Machine-learning estimates (not first-principles results)

We ran ML-r²SCAN on the (101) facet of B2Co3Pt3 [P2_1] and found that its work function φ is 4.99 eV.